# Surrogate-model predictions for real and hypothetical materials

Compound  Symmetry  Functional  Result
Sn2V2O7  C2/c  ML-r²SCAN  crystal density 4.79 g cm⁻³
ThZr2Sc3NbSb3  P-3  ML-r²SCAN  Poisson's ratio 0.295
Cs₂Al₂CdSnP₆  Pmc2₁  ML-r²SCAN  crystal density 3.77 g cm⁻³
Ti2ReNi2Ga  P-3m1  ML-r²SCAN  ε_2 at 2 eV excluding the intraband (Drude) term 25.0
NaNbO₃  R3̄  ML-r²SCAN  c_v at 298 K 0.594 J/g·K
Mn₅AlGa₄  R3̄m  ML-r²SCAN  speed of sound (transverse waves) 2.96 km s⁻¹
CaTiO₃  Pnma  ML-r²SCAN  max. phonon frequency 821 cm⁻¹
Ba4Ag3Sn3Pd2  P21/m  ML-r²SCAN  intensity reflection coefficient at 550 nm 44.9 %